BaSrO2 in Cm, neutral O vacancy, O-rich; ML-r2SCAN+rVV10; defect formation energy: 6.41 eV
orthorhombic CaCl2 (110) grown on orthorhombic Ca3GeO (001); ML-r2SCAN+rVV10 with HSE06 band edges; valence offset (film less substrate): -5.88 eV